Estimates, from a fitted model

ML-estimated resistivity [μΩ cm]:
YbSnOs2: 63
Hf3Al1.11Si0.89: 73